Approximate values from a learned model for real and hypothetical materials (not calculations):

ML-r2SCAN+rVV10 and r2SCAN run on Tl2PtBrCl3 (Amm2) finished: polaronic binding energy of a hole = 57 meV
ML-DFT (r2SCAN) run on Mn5C2O15 (P-42_1m) finished: polaronic binding energy of a hole = 201 meV